Estimates, from a fitted model

# ML-estimated formation enthalpy [eV/atom]; ML-estimated fusion temperature [K]; ML-estimated highest phonon frequency ω_max [cm^-1]
PPd | -0.49 1154 421
Al₄Sb | -0.02 861 333
In₆Tc (space group Cmcm, orthorhombic) | -0.05 812 209
Al₂Mg₃ (space group P3̄m1, trigonal) | -0.05 870 322
B₇H₄ | -0.01 789 2784
Bi₂Rh₄Se₉ | -0.44 1248 238
RbCdI3 | -1.13 664 155
CaGa₂RbSb₃ | -0.56 1034 237
NaBrO2Cl2 | -0.67 334 763
SiPt5 | -0.32 1568 338
ZrSb | -0.90 1982 227
Na2Al29 | -0.03 868 342
Cl₃GaI₉Tb₃ | -1.59 788 259
ClSbSe | -0.56 664 261
AgCNSe | 0.33 519 2211
Bi₂Se₂.₂₉Te₀.₇₁ | -0.26 945 164
F₂H₁₂MgO₆ | -1.45 488 3701
Cu₂Ir (space group Cmcm, orthorhombic) | 0.04 1474 247
TeTi₃ | -0.51 1782 291
CMg₂ | -0.06 1838 405
Ba₂CeO₆Pd | -2.67 2010 673
FeSF | -1.44 1092 499
Al3Pt | -0.68 1481 392
La3Cu2 | -0.18 874 148